Neural-network predictions for real and hypothetical materials:

ML-HSE run on Ba2VN3 (#64), Au_V (remark: further charges may be stable) finished: transition level above valence band (0/-1) = 1.55 eV
ML-r2SCAN with HSE06 band edges run on Ca2Be13N10 (#5), Li_Be (remark: further charges may be stable) finished: transition level above valence band (0/-1) = 0.67 eV
ML-r2SCAN with HSE06 band edges run on Sr3B2S6 (#15), Li_Sr (remark: further charges may be stable) finished: transition level above valence band (0/-1) = 0.80 eV
ML-r2SCAN with HSE06 band edges run on CsSm(TiO3)2 (#15), N_O (remark: further charges may be stable; 4f levels left out) finished: transition level above valence band (0/-1) = 2.10 eV
ML-DD-RSH-CAM run on MgAu2F8 (P21/c), Sc on Mg's site (remark: further charges may be stable) finished: transition level above valence band (0/-1) = 5.93 eV
ML-r2SCAN with HSE06 band edges run on LiBeN (#14), Ru_N (remark: further charges may be stable) finished: transition level above valence band (0/-1) = 2.77 eV
ML-r2SCAN with HSE06 band edges run on InAl3N4 (Cm), Mg on In's site (remark: further charges may be stable) finished: transition level above valence band (0/-1) = 0.76 eV
ML-r2SCAN+rVV10 with HSE06 band edges run on AlDyAs2 (#122), C_As (remark: further charges may be stable; 4f levels left out) finished: transition level above valence band (0/-1) = 0.02 eV
ML-r2SCAN+rVV10 with HSE06 band edges run on K2NaErBr6 (#225), v_K (remark: further charges may be stable; 4f levels left out) finished: transition level above valence band (0/-1) = 1.20 eV
ML-r2SCAN with HSE06 band edges run on AgSb2F12 (#2), v_Sb (remark: further charges may be stable) finished: transition level above valence band (0/-1) = 2.27 eV
ML-HSE run on CsCaZnIn2GaS7 (Pc), As on S's site (remark: further charges may be stable) finished: transition level above valence band (0/-1) = 1.40 eV
ML-r2SCAN with HSE06 band edges run on AgGaS2 (#115), Ga_S (remark: further charges may be stable) finished: transition level above valence band (0/-1) = 1.40 eV
ML-r2SCAN+rVV10 with HSE06 band edges run on Hg3BeS4 (#121), Co_Hg (remark: further charges may be stable) finished: transition level above valence band (0/-1) = 1.75 eV
ML-HSE run on Sr5W2N7 (P-1), W vacancy (remark: further charges may be stable) finished: transition level above valence band (0/-1) = 1.55 eV
ML-HSE run on Be3TeSe2 (#9), v_Se (remark: further charges may be stable) finished: transition level above valence band (0/-1) = 2.52 eV
ML-HSE run on SnSe2 (#164), Cu_Sn (remark: further charges may be stable) finished: transition level above valence band (0/-1) = 0.73 eV
ML-HSE run on C18H16O4 (#2), H-site vanadium (remark: further charges may be stable) finished: transition level above valence band (0/-1) = 3.06 eV
ML-HSE run on Ba2Mg2TiP4 (#132), P_i (remark: further charges may be stable) finished: transition level above valence band (0/-1) = 0.99 eV
ML-r2SCAN with HSE06 band edges run on Sc3GaO6 (#148), N_O (remark: further charges may be stable) finished: transition level above valence band (0/-1) = 2.21 eV
ML-HSE run on SrAg2SnSe4 (#23), Al_Sn (remark: further charges may be stable) finished: transition level above valence band (0/-1) = 0.02 eV
ML-r2SCAN+rVV10 with HSE06 band edges run on CdSnP2 (I-42d), P on Cd's site (remark: further charges may be stable) finished: transition level above valence band (0/-1) = 1.17 eV
ML-HSE run on Al2O(P2O7) (#44), Mg_Al (remark: further charges may be stable) finished: transition level above valence band (0/-1) = 1.25 eV
ML-DD-RSH-CAM run on Ca2Bi2Se5 (P-3m1), Gd on Ca's site (remark: further charges may be stable; 4f levels left out) finished: transition level above valence band (0/-1) = 1.68 eV
ML-r2SCAN+rVV10 with HSE06 band edges run on CdInAsS (#160), Li_Cd (remark: further charges may be stable) finished: transition level above valence band (0/-1) = 0.03 eV
ML-HSE run on Be2SiS3 (Cc), S vacancy (remark: further charges may be stable) finished: transition level above valence band (0/-1) = 2.07 eV
ML-HSE run on Pb3GeS5 (#4), In_Pb (remark: further charges may be stable) finished: transition level above valence band (0/-1) = 1.09 eV
ML-r2SCAN with HSE06 band edges run on Mg3B7O13Br (F-43c), As on O's site (remark: further charges may be stable) finished: transition level above valence band (0/-1) = 3.93 eV
ML-HSE run on AgMg2AlSe4 (#121), Ni_Mg (remark: further charges may be stable) finished: transition level above valence band (0/-1) = 2.07 eV
ML-r2SCAN with HSE06 band edges run on KTa5O13 (Pbcm), Eu on K's site (remark: further charges may be stable) finished: transition level above valence band (0/-1) = 4.53 eV
ML-HSE run on Ba2BiInSe5 (Cmc21), As on Se's site (remark: further charges may be stable) finished: transition level above valence band (0/-1) = 0.50 eV
ML-DD-RSH-CAM run on W3MoSe8 (#187), W_i (remark: further charges may be stable) finished: transition level above valence band (0/-1) = 1.32 eV
ML-r2SCAN with HSE06 band edges run on SrO2 (#62), H_i (remark: further charges may be stable) finished: transition level above valence band (0/-1) = 1.30 eV